These calculated values have been blurred a little, so none is exact.

Approximate hybrid DFT (HSE06) puts the association energy (neutral defects, energy released on pairing) for interstitial H neighboring the O self-interstitial (H(i)–O(i)) in cubic In2O3 at 1.1 eV.
The predicted CBO (Li3P − ZnO) for a film of hexagonal Li3P(10-11) on hexagonal ZnO(10-10), using approximate r2SCAN+rVV10 with HSE06 band edges, is about 1.3 eV.
Note that the approximate HSE06 + SOC CBO (Hg0.0625Cd0.9375S − MgS0.75Te0.25) for the MgS0.75Te0.25–Hg0.0625Cd0.9375S heterointerface, strained to InP (001) is about -1.40 eV.
Checked the approximate DFT (r2SCAN) energy of the P-site substitutional defect in the fourth atomic layer on the InP side, relative to the primary interface site for N_As or N_P at the In0.5Ga0.5As/InP(001) interface (1.43×10¹⁴ per cm²) and got 0.0 eV.
The predicted lowest site segregation energy ΔE_seg for Sr in hcp Co at 800 K, using approximate DFT (r2SCAN), is -1.70 eV.
Evaluating the transition level ε(-1/-2) measured down from the CBM for B vacancy in h-BN (P63/mmc) (remark: v_B can rearrange into a lower defect) with approximate hybrid DFT (HSE06) gives about 1.66 eV.
Result for N-site As neighboring Ga-site Li (As(N)–Li(Ga)) in GaN (remark: As_N–Li_Ga can rearrange into a lower defect), approximate hybrid DFT (HSE06) level, association energy (neutral defects, energy released on pairing): 2.1 eV.
Property: energy at the As site in bulk GaAs relative to the main interface site; system: the Al0.25Ga0.75As/GaAs(001) heterojunction with an interfacial S_As defect (1.56×10¹⁴ per cm²); approximate hybrid DFT (HSE06) value: about 0.05 eV.
The ΔE_seg (bulk Ge → interface) obtained with approximate DFT (r2SCAN) for substitutional Tl on the Ge site at the GaAs/Ge(001) interface (1.55×10¹⁴ per cm²) is -0.61 eV.
For a film of orthorhombic RuSb2(010) on trigonal BaMg2As2(10-11), the VBO (RuSb2 − BaMg2As2) expected from approximate r2SCAN+rVV10 with HSE06 band edges is 0.21 eV.
